Estimates, from a fitted model

# ML-estimated band gap [eV]; ML-estimated volume per atom [Å³]; ML-estimated bulk modulus B [GPa]
LiCdP₀.₄As₀.₆, 0.84 19.5 54
Fe1.6Ti0.4S3, 0.31 16.8 73
Co₀.₃Ni₀.₇SnO₃, 2.56 11.1 185
CuPbSe₁.₉₆Te₀.₀₄, 0.74 25 46.9
Ga₄GeS₇, 3.22 22 39.5
Rb2Fe4SiO9, 2.33 14.2 87
In3GaSb4, 0.25 33 48.8
ZrLa2O5, 4.97 15.6 129
CdCeCsS₃, 2.67 30 28.1
FeAgTe₀.₀₅S₁.₉₅ (I4̄2d, no. 122), 0.82 21 59
Ti₃Sc₂K₂O₁₀, 3.49 12.6 122
Na1.98Cu0.02MnGe2Se6, 1.94 26 25.4
AgLiS₀.₂Cr₀.₈O₄ (P6₃, no. 173), 1.79 13.1 51
Zn₀.₉₃Be₀.₀₇Te, 2.44 28 52
Nb₃Se₂NO₁₁, 3.24 14.0 65
RbSb(SO4)2, 4.62 15.1 22.8